Rough figures, taken from calculations and perturbed at random

approximate HSE06 run on diamond cubic Si [Fd-3m], B on Si's site next to Sn on Si's site finished: binding energy with pair and constituents neutral = -0.3 eV
approximate HSE06 run on monoclinic HfO2, Mg on the Hf sublattice directly beside N occupying one O site (remark: the host may rearrange around N_O(+3)) finished: fixed-charge binding energy for Mg_Hf(-2) + N_O(+3) → Mg_Hf–N_O(+1) = 3.15 eV